ML-HSE06 with spin–orbit coupling predicts that In0.3125Al0.1875Ga0.5Sb/InAs0.875Sb0.125 on InAs(110) (remark: this method failed a lab check) has a hole barrier from the first layer into the second of 0.52 eV.
ML-HSE06 with spin–orbit coupling predicts that In0.375Al0.5625Ga0.0625P/Al0.3125Ga0.6875As0.875Sb0.125 on Ge(110) (remark: this method failed a lab check) has a hole barrier from the first layer into the second of -0.87 eV.
ML-HSE06 with spin–orbit coupling gives the In0.375Al0.0625Ga0.5625P/InAlAs (50% In) heterojunction grown on InP(001) (remark: this method failed a lab check) a hole barrier from the first layer into the second of 0.05 eV.
ML-HSE06 with spin–orbit coupling predicts that the Al0.375Ga0.625As0.625P0.375/InAlP (50% In) heterojunction grown on GaAs(110) (remark: this method failed a lab check) has a hole barrier from the first layer into the second of 0.42 eV.
ML-HSE06 with spin–orbit coupling gives the InGaAs (43.75% In)/In0.4375Al0.1875Ga0.375As0.5Sb0.5 heterojunction grown on InP(001) (remark: this method failed a lab check) a hole barrier from the first layer into the second of -0.43 eV.
ML-HSE06 with spin–orbit coupling predicts that GaAs0.6875P0.3125/In0.25Al0.75As0.8125P0.1875 on GaAs(001) (remark: this method failed a lab check) has a hole barrier from the first layer into the second of 0.33 eV.
ML-HSE06 with spin–orbit coupling gives the In0.125Al0.5Ga0.375P/gallium arsenide heterojunction grown on InP(110) (remark: this method failed a lab check) a hole barrier from the first layer into the second of -0.55 eV.
ML-HSE06 with spin–orbit coupling gives the GaAsSb (50% Sb)/InPSb (18.75% Sb) heterojunction grown on InP(001) (remark: this method failed a lab check) a hole barrier from the first layer into the second of 0.33 eV.
ML-HSE06 with spin–orbit coupling predicts that the CdSTe (25% Te)/InGaSb (56.25% In) heterojunction grown on InP(110) (remark: this method failed a lab check) has a hole barrier from the first layer into the second of -1.70 eV.
ML-HSE06 with spin–orbit coupling gives In0.3125Ga0.6875As0.125Sb0.875/In0.25Ga0.75Sb on InP(001) (remark: this method failed a lab check) a hole barrier from the first layer into the second of -0.07 eV.
ML-HSE06 with spin–orbit coupling gives the In0.25Al0.5625Ga0.1875As/Hg0.125Cd0.8125Mg0.0625S0.9375Se0.0625 heterojunction grown on GaAs(001) (remark: this method failed a lab check) a hole barrier from the first layer into the second of 1.05 eV.
ML-HSE06 with spin–orbit coupling predicts that Al0.6875Ga0.3125Sb/In0.5625Ga0.4375As0.9375Sb0.0625 on In0.125Ga0.875Sb(110) (remark: this method failed a lab check) has a hole barrier from the first layer into the second of 0.09 eV.
ML-HSE06 with spin–orbit coupling gives the gallium arsenide/In0.1875Al0.3125Ga0.5P heterojunction grown on InP(001) (remark: this method failed a lab check) a hole barrier from the first layer into the second of 0.46 eV.
ML-HSE06 with spin–orbit coupling gives Al0.6875Ga0.3125Sb/InP on InP(110) (remark: this method failed a lab check) a hole barrier from the first layer into the second of 1.08 eV.
ML-HSE06 with spin–orbit coupling gives the InGaAs (25% In)/aluminum arsenide heterojunction grown on InP(001) (remark: this method failed a lab check) a hole barrier from the first layer into the second of 0.49 eV.
ML-HSE06 with spin–orbit coupling predicts that In0.25Ga0.75As0.1875Sb0.8125/Hg0.375Cd0.625S0.625Te0.375 on InAs(001) (remark: this method failed a lab check) has a hole barrier from the first layer into the second of 0.82 eV.
ML-HSE06 with spin–orbit coupling gives the ZnCdTe (75% Zn)/AlGaSb (93.75% Al) heterojunction grown on InAs(001) (remark: this method failed a lab check) a hole barrier from the first layer into the second of -0.36 eV.
ML-HSE06 with spin–orbit coupling predicts that the InAlAs (6.25% In)/Zn0.125Cd0.5Mg0.375S heterojunction grown on GaP(110) (remark: this method failed a lab check) has a hole barrier from the first layer into the second of 1.56 eV.
ML-HSE06 with spin–orbit coupling predicts that the InGaSb (18.75% In)/InAlAs (25% In) heterojunction grown on InP(001) (remark: this method failed a lab check) has a hole barrier from the first layer into the second of 1.27 eV.
ML-HSE06 with spin–orbit coupling gives the InGaAs (37.5% In)/In0.125Ga0.875As0.25P0.75 heterojunction grown on GaAs(001) (remark: this method failed a lab check) a hole barrier from the first layer into the second of 0.40 eV.
ML-HSE06 with spin–orbit coupling gives Ge/Zn0.3125Mg0.6875S0.8125Te0.1875 on Si0.5Ge0.5(110) (remark: this method failed a lab check) a hole barrier from the first layer into the second of 1.97 eV.
ML-HSE06 with spin–orbit coupling predicts that the InGaAs (50% In)/InGaP (12.5% In) heterojunction grown on GaAs(110) (remark: this method failed a lab check) has a hole barrier from the first layer into the second of 0.59 eV.
ML-HSE06 with spin–orbit coupling predicts that the SiGe (65.625% Ge)/SiGe (18.75% Ge) heterojunction grown on Si(001) (remark: this method failed a lab check) has a hole barrier from the first layer into the second of 0.49 eV.
ML-HSE06 with spin–orbit coupling gives the InGaSb (25% In)/In0.6875Ga0.3125As0.375Sb0.625 heterojunction grown on ZnTe(001) (remark: this method failed a lab check) a hole barrier from the first layer into the second of 0.15 eV.